Estimates, from a fitted model

For each compound: ML-estimated unit-cell parameter c [Å]; ML-estimated formation enthalpy [eV atom⁻¹]
Cu2Fe2Yb3Ba2O12 (I4/mmm) | 11.9 -2.5
Fe0.48Ga0.12Mg0.38Mn0.02CO3 (R-3c) | 17.6 -1.9
Hg0.9Ni0.1S (P63mc) | 8.0 -0.26
PrSiBr (P-3m1) | 10.4 -1.5
Cs1.07TeSe (R3m) | 11.5 -0.8
Hf0.79Zr0.21MnO4 (I41/amd) | 8.1 -2.8
Mo3Se3I (R-3) | 10.8 -0.55
NbZr3C2 (P63/mmc) | 13.3 -0.78
Os2RbK3O9 (P63/mmc) | 11.7 -1.5
La3Si4Y2 (P41212) | 10.1 -0.8
GdZr2Pt3 (P6/mmm) | 5.5 -1.1
Mg2EuIr4Ge4 (I-42m) | 7.5 -0.59
Ru2SrBa3S9 (P63/mmc) | 12.5 -1.4
Mg0.975Al0.016Si0.5O3.501 (R-3) | 10.4 -2.2
CaSi7Br3 (R-3c) | 17.3 -0.57
TbScSi (I4/mmm) | 12.3 -0.78
Fe0.6Mg0.38Mn0.02C0.92P0.08O3 (R-3c) | 17.7 -1.9
DyCu2P2 (I4/mmm) | 8.9 -0.8
Ti1.74V1.26AlC2 (P63/mmc) | 17.7 -0.74
Cr10Ge6C (P-31m) | 6.0 -0.12
ZrAg2SeO6 (R-3) | 15.3 -1.5
Ca13B6H8N12 (P63/m) | 7.9 -1.1
Cu0.645Nd0.4612Ga0.1537Ge0.38S2 (I-42d) | 8.6 -1.1
HoP2Se2 (I4/mmm) | 13.0 -1.1
CeAl1.57Si0.43 (I41/amd) | 8.1 -0.64
CaRu2Sb2 (I4/mmm) | 11.7 -0.50
BeSiP2 (I-42d) | 9.8 -0.50
Ni3Sn2SeS (R-3m) | 16.5 -0.40
Ti0.9Mn0.1CuS3 (R-3) | 12.5 -1.0
AlNiNaF6 (P321) | 8.0 -3.2
V4Cs5AsS12 (P42/m) | 8.4 -1.2
TbCuSb1.84As0.16 (P4/nmm) | 10.3 -0.72